Calculated results with some random noise added

Task: estimate the approximate HSE06 result for the point defect N(O) in monoclinic hafnia (remark: the host may rearrange around N_O(+6); N_O(+6) may not be converged; N_O(+5) may not be converged).
Answer: (+6/+5) transition level above the valence band 0.45 eV